crystal & space group & method & volume [Å³/atom] \\
\hline
Na2Li2SiS4 & No. 15 & ML-r2SCAN+rVV10 & 19.3 \\
Sr2PbUO6 & No. 148 & ML-r2SCAN+rVV10 & 16.2 \\
CaMnC & No. 129 & ML-r2SCAN+rVV10 & 16.0 \\
MgRhFe2 & P3m1 & ML-r2SCAN & 14.3 \\
Co5Cu2N & I4/mmm & ML-r2SCAN & 10.5 \\
Ba2AlSbTe5 & No. 36 & ML-r2SCAN+rVV10 & 35.5 \\
Ca9Si5 & No. 148 & ML-r2SCAN & 27.6 \\
La2IrGa3Ge4 & P-4m2 & ML-r2SCAN & 20.4 \\
MnCo2Rh & No. 119 & ML-r2SCAN & 12.4 \\
RbV3O8 & No. 7 & ML-r2SCAN+rVV10 & 14.5 \\
Mg14AlCu15Rh7 & No. 194 & ML-r2SCAN & 14.5 \\
Hf2Pd4ZnAl & P-3m1 & ML-r2SCAN & 16.7 \\
Sr2C2Ge & No. 15 & ML-r2SCAN & 21.5 \\
PtAgSb6 & No. 12 & ML-r2SCAN & 27.1 \\
Ta5SiSn2 & No. 140 & ML-r2SCAN & 17.8 \\
Ba8Hf7WO24 & No. 221 & ML-r2SCAN0 & 14.3 \\